Estimated by a model fitted to DFT

## CdTe [F-43m], C migration by the vacancy mechanism, zinc-blende, on Te's site, paired with a vacancy of Te, charge -2
estimated HSE06 results
activation energy for migration: 1.91 eV

## InGaZnO4 [P2/m], nearest-neighbor pair of a Re_Zn substitution and La on the Zn site, an ordered alloy
estimated HSE06 results
energy gain upon La_Zn(+1) + Re_Zn(+2) → La_Zn–Re_Zn(+3): -0.47 eV

## θ-Al2O3 [C2/m], zinc atom occupying an aluminum site beside silicon replacing an aluminum atom
ML-HSE06 results
remark: shallow levels aren't counted
+1/0 thermodynamic level (from VBM): 0.47 eV

## In2O3, diffusing N interstitials in charge state -1, bixbyite
estimated r2SCAN results
energy barrier for diffusion (excluding formation): 1.75 eV